| crystal | space group | system | method | defect formation energy [eV] |
|---|---|---|---|---|
| Fe₃O₈Te | P2 | V_Te⁰, under tellurium-rich conditions | ML-r²SCAN | 7.77 |
| Ti5CuSb3 | P63/mcm | neutral Ti vacancy, Ti-rich | ML-r²SCAN | 1.27 |
| Nb₈Pd | Fmmm | V_Nb⁰, under niobium-rich conditions | ML-r²SCAN | 2.52 |
| Ge4P6N12S | Cm | neutral Ge vacancy, Ge-rich | ML-r²SCAN | 1.72 |